Surrogate-model predictions

We ran ML-estimated r2SCAN+rVV10 on V-terminated V2AlC(0001) (211 MAX type) covered by Os(0001) (remark: this method has passed no lab check, and failed one on pairs that react) and found that its W_sep is 6.23 J m⁻².